The Hᵢ defect in sodium lithium zinc sulfide (NaLiZnS₂) [P3m1] was studied in an ML model of the study of a defect (r2SCAN+rVV10, against HSE06's band edges) (remark: further charges may be stable), where its E_form (mid-gap Fermi level, growth conditions favoring the defect) equals 1.76 eV.
LaTe3 [Cmcm] was studied in ML-optB86b-vdW, where its predicted energy gap equals 0.00 eV.
hexagonal Ti(101̄0)/trigonal SnSe₂(0001) was studied in ML-r2SCAN+rVV10 (remark: this method failed a lab check), where its interfacial work of separation equals 3.88 J/m².
Within ML-r2SCAN+rVV10, amorphous Sb37Sn21Si42 (remark: a learned potential made the glass) is found to have a tensile modulus of 52.7 GPa.
Within ML-r²SCAN, amorphous hafnium lanthanum silicon oxide (Hf₀.₄₅La₀.₂₉Si₀.₂₆O₁.₈₅₅) (remark: a learned potential made the glass) is found to have a static dielectric constant of 16.0.
Within ML-r2SCAN+rVV10, amorphous niobium aluminum tantalum oxide (Nb₀.₆Al₀.₂₂Ta₀.₁₈O₂.₂₈) (remark: a learned potential made the glass) is found to have a tensile modulus of 77 GPa.
Within ML-r²SCAN, Al₃ZnNaAs₂Se₂ [P3m1] (temperature: 300) is found to have a directionally averaged lattice thermal conductivity κl at 300 K for a monoisotopic composition (Peierls–Boltzmann equation, r2SCAN) of 5.8 W/m-K.
amorphous hafnium aluminum tantalum oxide (Hf₀.₄₄Al₀.₃₇Ta₀.₁₉O₁.₉₁) was studied in ML-r2SCAN+rVV10 (remark: a learned potential made the glass), where its tensile modulus equals 141 GPa.